Within ML-r²SCAN, calcium cobalt indium antimonide (CaCo2InSb) [I4mm] is found to have a vF,rms of 2.96 ×10⁵ m/s.

Zr3Zn3Co11Ir3 [Cmmm] was studied in ML-r²SCAN, where its vF,rms equals 2.68 ×10⁵ m/s.

Within ML-r²SCAN, the Re-Ru compound Re5Ru3 [Cmmm] is found to have a vF,rms of 5.29 ×10⁵ m/s.

Within ML-r²SCAN, HoTa3B4 [Pmm2] is found to have a vF,rms of 4.75 ×10⁵ m/s.

Ca3Mn3Pd4 [Amm2] was studied in ML-r²SCAN, where its vF,rms equals 3.41 ×10⁵ m/s.

the In-Ta-Ga compound In2Ta3Ga4 [P21/c] was studied in ML-r²SCAN, where its vF,rms equals 3.54 ×10⁵ m/s.

Within ML-r²SCAN, yttrium germanide (YGe2) [P-3m1] is found to have a vF,rms of 7.63 ×10⁵ m/s.

the Hf-Zr-Mo-Pd compound HfZrMoPd [F-43m] was studied in ML-r²SCAN, where its vF,rms equals 4.69 ×10⁵ m/s.

Within ML-r²SCAN, the Ca-Y-Au compound Ca2YAu3 [Cmmm] is found to have a vF,rms of 6.44 ×10⁵ m/s.

Within ML-r²SCAN, the Mo-Ni-Fe compound Mo3Ni2Fe [P4132] is found to have a vF,rms of 1.71 ×10⁵ m/s.

Within ML-r²SCAN, the La-Ni-Al compound La8Ni2Al [Cm] is found to have a vF,rms of 2.08 ×10⁵ m/s.

the Sm-Co-Ni compound Sm4Co3Ni16 [P4/mmm] was studied in ML-r²SCAN, where its vF,rms equals 2.18 ×10⁵ m/s.

the Sr-Ni-Ir-Sn compound Sr3Ni2IrSn3 [P-62m] was studied in ML-r²SCAN, where its vF,rms equals 3.58 ×10⁵ m/s.

Ti3Nb2Cr3 [Amm2] was studied in ML-r²SCAN, where its vF,rms equals 2.45 ×10⁵ m/s.

Within ML-r²SCAN, barium manganese silicide (BaMnSi) [P-6m2] is found to have a vF,rms of 3.28 ×10⁵ m/s.

the Y-Sc-Ga compound YSc5Ga6 [Immm] was studied in ML-r²SCAN, where its vF,rms equals 4.73 ×10⁵ m/s.

Within ML-r²SCAN, calcium indium germanide (CaIn3Ge4) [I-4m2] is found to have a vF,rms of 6.59 ×10⁵ m/s.

the La-Pd-Bi compound La2Pd3Bi2 [C2/m] was studied in ML-r²SCAN+rVV10, where its vF,rms equals 4.32 ×10⁵ m/s.

Li2ZnCo4Cu3Pd10 [Amm2] was studied in ML-r²SCAN, where its vF,rms equals 4.88 ×10⁵ m/s.

Within ML-r²SCAN, magnesium nickel antimonide (MgNiSb2) [Cmcm] is found to have a vF,rms of 6.49 ×10⁵ m/s.

Within ML-r²SCAN, the Sc-Ag-Ga compound Sc2AgGa2 [C2/m] is found to have a vF,rms of 3.36 ×10⁵ m/s.

Within ML-r²SCAN, Hf3Pt7Sb4 [C2/m] is found to have a vF,rms of 3.44 ×10⁵ m/s.

RhSc5 [Cmcm] was studied in ML-r²SCAN+rVV10, where its vF,rms equals 2.10 ×10⁵ m/s.

Within ML-r²SCAN, the Mn-Au-Zn compound Mn2AuZn6 [P-3m1] is found to have a vF,rms of 6.38 ×10⁵ m/s.